{"compound": "Im-3m Na(110) on Pnma MoGe2(001)", "method": "ML-r²SCAN+rVV10", "remark": "this method failed a lab check", "work of separation [J/m²]": 1.49}